Within ML-HSE06 + SOC, Hg0.3125Mg0.6875Te/Zn0.3125Cd0.1875Mg0.5Te on MgTe(001) is found to have an estimated energy gap of Zn$_{0.3125}$Cd$_{0.1875}$Mg$_{0.5}$Te of 2.19 eV.